# Values estimated by a neural network for real and hypothetical materials

compound  functional  remark  E_form [eV per atom]
Hf₂₇Zr₇₃ metallic glass (2.821 g/cc)  ML-r2SCAN+rVV10  a learned potential made the glass  0.26
amorphous W63Si19Al14La4 oxynitride with 32% N  ML-r2SCAN+rVV10  a learned potential made the glass  -1.99
a-TiNaOxNy (Ti:Na = 94:6, O:N = 88:12)  ML-r2SCAN+rVV10  a learned potential made the glass  -3.05
amorphous Zn21Te79  ML-r2SCAN+rVV10  a learned potential made the glass  -0.08
a-Si–C–N–H (46 at.% Si, 25 at.% C, 19 at.% N and 10 at.% H, 2.433 g/cc)  ML-r2SCAN+rVV10  a learned potential made the glass  -0.20
a-Sb₁₆Si₆₈Te₁₆  ML-r2SCAN+rVV10  a learned potential made the glass  0.15
glassy SiO$_{2}$–Al$_{2}$O$_{3}$–ZrO$_{2}$–MgO (63.4 mol% SiO$_{2}$, 9.3 mol% Al$_{2}$O$_{3}$, 18.6 mol% ZrO$_{2}$, 8.7 mol% MgO)  ML-r2SCAN+rVV10  a learned potential made the glass  -3.11
a-Si₀.₇₆Ba₀.₂₄O₁.₇₆  ML-r2SCAN+rVV10  a learned potential made the glass  -3.08
a-Si–C–H (16 at.% Si, 39 at.% C and 45 at.% H, 2.229 g/cc)  ML-r2SCAN+rVV10  a learned potential made the glass  0.04
a-Ge₂₀Sb₂₀Si₁₆Te₄₄  ML-r2SCAN+rVV10  a learned potential made the glass  0.07
a-Hf₀.₆₃Al₀.₂₂Ta₀.₁₅O₁.₉₆₅  ML-r2SCAN+rVV10  a learned potential made the glass  -3.52
a-Ag₅Si₄₁W₅₄  ML-r2SCAN+rVV10  a learned potential made the glass  0.14
a-Nb₀.₄₈Zr₀.₃₇La₀.₁₅O₂.₁₆₅  ML-r2SCAN+rVV10  a learned potential made the glass  -3.29
amorphous As8Se70Te22  ML-r2SCAN+rVV10  a learned potential made the glass  0.09
B₁₆Fe₆₁Ge₆Sc₁₇ metallic glass  ML-r2SCAN  a learned potential made the glass  -0.05
amorphous Ge61B39 oxide  ML-r2SCAN+rVV10  a learned potential made the glass  -2.02
a-Si₀.₆₇Ge₀.₂₉P₀.₀₄O₂.₀₂  ML-r2SCAN+rVV10  a learned potential made the glass  -2.57
a-BaBOxNy (Ba:B = 69:31, O:N = 50:50)  ML-r2SCAN+rVV10  a learned potential made the glass  -2.03
a-ZrWNbOxNy (Zr:W:Nb = 50:25:25, O:N = 88:12)  ML-r2SCAN+rVV10  a learned potential made the glass  -2.85
Ta₃₃W₅₂Y₁₅ metallic glass  ML-r2SCAN  a learned potential made the glass  0.38
a-SiBZrOxNy (Si:B:Zr = 63:19:18, O:N = 68:32)  ML-r2SCAN+rVV10  a learned potential made the glass  -2.33
a-Hf₀.₆Al₀.₁₉Ta₀.₁₃Zr₀.₀₈O₁.₉₇  ML-r2SCAN+rVV10  a learned potential made the glass  -3.54
a-N₂₀P₂₆Zr₅₄  ML-r2SCAN  a learned potential made the glass  -1.25
a-Si₀.₄₄Mg₀.₃₅Sn₀.₂₁O₁.₆₅  ML-r2SCAN+rVV10  a learned potential made the glass  -2.66